Estimates for ideal, clean interfaces

- F-43m BeSe(111)A on P-3m1 Ac2O3(0001): ML-r²SCAN+rVV10 work of separation (WoS) 1.58 J m-2
- rhombohedral Zr3O(10-11) covered by B2 YAg(110): ML-r²SCAN+rVV10 work of separation (WoS) 2.63 J m-2
- η′-Cu6Sn5(100) covered by antiperovskite Ti3InN(110): ML-r²SCAN+rVV10 work of separation (WoS) 3.31 J m-2
- orthorhombic SrZnO2(100) covered by perovskite Ti3AlC(111): ML-r²SCAN+rVV10 (remark: this method failed a lab check: work of separation) work of separation (WoS) 2.3 J m-2
- P6/mmm SrPd5(0001) on R-3 MgPdF6(01-12): ML-r²SCAN+rVV10 (remark: this method failed a lab check: work of separation) work of separation (WoS) 2.72 J m-2
- hexagonal TiB2(0001) covered by orthorhombic CaAg(010): ML-r²SCAN+rVV10 work of separation (WoS) 2.59 J m-2
- Cmmm Ta5B6(010) on I41/a BaAu2O4(100): ML-r²SCAN+rVV10 (remark: this method failed a lab check: work of separation) work of separation (WoS) 4.9 J m-2
- α-B6O(0001) covered by hexagonal Mg(10-10): ML-r²SCAN+rVV10 (remark: this method failed a lab check: work of separation) work of separation (WoS) 2.4 J m-2
- Pt(001) on ZrC(001) (rock salt structure): ML-r²SCAN+rVV10 (remark: this method has passed no lab check, and failed one on pairs that react) interfacial cleavage energy 3.91 J m-2
- hexagonal TaB2(10-11) covered by CsCl-type TmTl(111): ML-r²SCAN+rVV10 work of separation (WoS) 2.35 J m-2
- Pm-3n V3Ge(100) on Pn-3m Ag2O(100): ML-r²SCAN+rVV10 (remark: this method failed a lab check: work of separation) work of separation (WoS) 4.32 J m-2
- hexagonal Nb5N6(0001) covered by hexagonal Ta5N6(0001): ML-r²SCAN+rVV10 work of separation (WoS) 5.48 J m-2
- hexagonal Tm(0001) covered by rutile RuO2(110): ML-r²SCAN+rVV10 work of separation (WoS) 6.02 J m-2
- marcasite-type CuSe2(101) covered by CrB-type TaB(010): ML-r²SCAN+rVV10 work of separation (WoS) 4.67 J m-2
- P63/mmc Nb2AlC(0001) on Fd-3m Ge(111): ML-r²SCAN+rVV10 (remark: this method failed a lab check: work of separation) work of separation (WoS) 3.28 J m-2
- monoclinic InTaO4(010) covered by monoclinic Ta2Se3(10-1): ML-r²SCAN+rVV10 (remark: this method failed a lab check: work of separation) work of separation (WoS) 0.4 J m-2
- Pm-3m FeNi3(111) on Pm-3m Ni3Ge(111): ML-r²SCAN+rVV10 work of separation (WoS) 4.58 J m-2
- cubic ScPdSb(110) covered by B2 TbMg(100): ML-r²SCAN+rVV10 (remark: this method failed a lab check: work of separation) work of separation (WoS) 2.37 J m-2
- trigonal Ta2C(0001) covered by L12 HfIr3(111): ML-r²SCAN+rVV10 work of separation (WoS) 6.1 J m-2
- tetragonal PtS(101) covered by trigonal Li2ZrF6(20-21): ML-r²SCAN+rVV10 work of separation (WoS) 0.23 J m-2
- cubic KTaO3(100) covered by tetragonal CaHI(001): ML-r²SCAN+rVV10 work of separation (WoS) 0.2 J m-2
- orthorhombic AuSn4(001) covered by cubic BaMoO3(110): ML-r²SCAN+rVV10 work of separation (WoS) 0.8 J m-2
- Pm-3n Mo3Ga(100) on I41md NbAs(001): ML-r²SCAN+rVV10 work of separation (WoS) 5.25 J m-2
- bcc Cs(100) covered by D03 Fe3Al(100): ML-r²SCAN+rVV10 work of separation (WoS) 0.57 J m-2
- α-Cr2O3(01-12) covered by C49 ZrSi2(010): ML-r²SCAN+rVV10 (remark: this method failed a lab check: work of separation) work of separation (WoS) 2.8 J m-2
- P-3m1 Co2AlSi2(0001) on P63/mmc Co(0001): ML-r²SCAN+rVV10 work of separation (WoS) 3.78 J m-2
- cubic YH2(111) covered by trigonal PtSe2(0001): ML-r²SCAN+rVV10 work of separation (WoS) 1.7 J m-2
- tetragonal AgAlSe2(101) covered by cubic Li2S(111): ML-r²SCAN+rVV10 work of separation (WoS) 0.39 J m-2
- cubic GaAs(110) covered by cubic Rb2O(111): ML-r²SCAN+rVV10 work of separation (WoS) 0.35 J m-2
- fcc Rh(100) covered by cubic ZrRh3(110): ML-r²SCAN+rVV10 work of separation (WoS) 4.9 J m-2
- orthorhombic GeS(100) covered by hexagonal CuAlO2(10-10): ML-r²SCAN+rVV10 work of separation (WoS) 0.41 J m-2
- Y(0001)/Ti2N(110): ML-r²SCAN+rVV10 (remark: this method has passed no lab check, and failed one on pairs that react) interfacial cleavage energy 2.59 J m-2